| formula | symmetry | functional | Poisson's ratio (μ) |
|---|---|---|---|
| La2Al2SiTePd8 | Pmm2, no. 25 | ML-r²SCAN+rVV10 | 0.354 |
| Y4Mg2Zn6Pd2Pt3 | Cmm2, no. 35 | ML-DFT (r2SCAN) | 0.359 |
| Mg2MnGa | P4/mmm, no. 123 | ML-DFT (r2SCAN) | 0.220 |
| LaAu8Zn4 | I4/mmm, no. 139 | ML-DFT (r2SCAN) | 0.416 |